ML-PBEsol gives PdB3 (P-3m1) a room-temperature resistivity of 16.9 uOhm cm. ML-PBEsol+SOC gives Ca6Si3Mo3Rh (P3) a room-temperature resistivity of 107 uOhm cm.